Surrogate-model predictions

surrogate r²SCAN+rVV10 predicts that P6322 Ni3N(10-11) on P6/mmm YCu5(11-21) has an interface separation energy of 3.65 J/m2.